Approximate values from a learned model for materials that may not exist (not first-principles results).

We ran ML-r2SCAN on Co2ZrY3 [Pmc21] and found that its min. plasma freq. is 1.51 eV. We ran ML-r2SCAN on SnRhCr2 [P4/mmm] and found that its min. plasma freq. is 2.79 eV. When InGe3N3 [P63mc] is calculated with ML-r2SCAN, the min. plasma freq. is 0.83 eV. When V2W3Re [Cmmm] is calculated with ML-r2SCAN, the min. plasma freq. is 5.80 eV. When Al4Ga3PtCa2 [P-4m2] is calculated with ML-r2SCAN, the min. plasma freq. is 2.75 eV. When CaSeCuGe2 [I-4m2] is calculated with ML-r2SCAN, the min. plasma freq. is 3.13 eV. When Ag4In4Zn8Mg2Y9 [I-42m] is calculated with ML-r2SCAN, the min. plasma freq. is 1.86 eV. When Fe2Mn2GeSi [Pmc21] is calculated with ML-r2SCAN, the min. plasma freq. is 3.01 eV. We ran ML-r2SCAN on Mn8WTa3 [P1] and found that its min. plasma freq. is 1.35 eV. When Sn2Au2Pd3 [C2/m] is calculated with ML-r2SCAN, the min. plasma freq. is 5.20 eV. When La8RuAg2N [P-1] is calculated with ML-r2SCAN, the min. plasma freq. is 1.61 eV. When Ni2Ca4Ba [P21/m] is calculated with ML-r2SCAN, the min. plasma freq. is 1.63 eV. We ran ML-r2SCAN on BiAu2Li3 [P-3m1] and found that its min. plasma freq. is 3.88 eV. We ran ML-r2SCAN+rVV10 on Ta4AlS8 [P6422] and found that its min. plasma freq. is 1.31 eV. We ran ML-r2SCAN on FeTmGe [Pnma] and found that its min. plasma freq. is 1.46 eV. When Sc5SbTe5 [C2/m] is calculated with ML-r2SCAN+rVV10, the min. plasma freq. is 2.67 eV.